ML estimates (not simulated directly)

ML-r2SCAN meta-GGA run on Na4Be3(VO4)3Br [P-43n] finished: maximum longitudinal piezoelectric modulus e = 0.24 C/m²